# Output of a DFT surrogate for real and hypothetical materials

Compound  Space group  System  Method  Remark  Ionisation energy [eV]
AcPS  Pnma  (100) surface  ML-r2SCAN meta-GGA  -  4.48
Na2Ba2YIn3N6  Fmmm  (001) surface  ML-r2SCAN meta-GGA  -  2.35
CdGa₄Te₇  C2/c, monoclinic  (31-1) surface plane  ML-r2SCAN meta-GGA  -  5.36
MgPrVO4  P4122  (110) surface  ML-r2SCAN+U  4f levels left out  3.45
Cs2LiAs  Cmcm  (100) surface  ML-r2SCAN+rVV10  -  1.58
TaLa₂N₂F₅  Cmcm, orthorhombic  (130) surface plane  ML-r2SCAN+rVV10  -  4.95
La₄ZrO₈  C2/m, monoclinic  (110) surface plane  ML-r2SCAN+U+rVV10  -  4.51
BaZrF6  R-3m  (11-20) surface  ML-r2SCAN+rVV10  -  9.47
KMg₄As₃  P4/mmm, tetragonal  (001) surface plane  ML-r2SCAN meta-GGA  -  2.92
SmAlO3  Ibca  (111) surface  ML-r2SCAN meta-GGA  4f levels left out  6.28
CsSb₂F₇  C2/c, monoclinic  (11-1) surface plane  ML-r2SCAN+rVV10  -  7.08
SmInS3  Pnma  (111) surface  ML-r2SCAN+rVV10  4f levels left out  6.10